Estimated by a model fitted to DFT

surrogate HSE06 run on monoclinic HfO2 [P21/c], S on O's site next to interstitial vanadium (V, which isn't a vacancy) (remark: shallow levels aren't counted) finished: transition level above valence band (+1/0) = 4.01 eV
estimated HSE06 run on α-quartz SiO2, 1NN complex of Y substituting for Si with Te occupying one O site (remark: shallow levels aren't counted) finished: +1/0 ionization level above the VBM = 2.82 eV